# Machine-learning estimates for known or invented materials

ML-r2SCAN+rVV10 run on Cd8Te3I3O12 (I212121, orthorhombic) finished: estimated least direct gap slope with log volume = 0.35 eV
ML-r2SCAN run on BaPr2SnS5 (I4/mcm, tetragonal) (remark: 4f levels left out) finished: estimated least direct gap slope with log volume = 2.59 eV
ML-r2SCAN+rVV10 run on CsTmSiSe4 (P212121, orthorhombic) (remark: 4f levels left out) finished: estimated least direct gap slope with log volume = 0.86 eV
ML-r2SCAN+rVV10 run on Nd2O2(SO4) (C2/c) (remark: 4f levels left out) finished: estimated least direct gap slope with log volume = -1.54 eV
ML-r2SCAN run on Ba2GdNbO6 (P21/c) finished: estimated least direct gap slope with log volume = -1.46 eV
ML-r2SCAN run on Ga4GeS7 (Pmn21, orthorhombic) finished: estimated least direct gap slope with log volume = -0.54 eV
ML-r2SCAN run on Sr6Rh2O11 (P1, triclinic) finished: estimated least direct gap slope with log volume = 0.53 eV
ML-r2SCAN run on LiPr2NbO6 (Cmcm, orthorhombic) (remark: 4f levels left out) finished: estimated least direct gap slope with log volume = -0.18 eV